ML-r²SCAN with HSE06 band edges predicts that the point defect Ge_P in ordered Ga0.5Al0.5P in R3m (remark: further charges may be stable) has a trap level Et − Ev (0/−1) of 0.56 eV.